# Approximate values from a learned model for possibly hypothetical materials

Task: estimate the ML-r2SCAN+rVV10 result for orthorhombic BaSe (space group Pmmn).
Answer: estimated gap slope with log volume 1.97 eV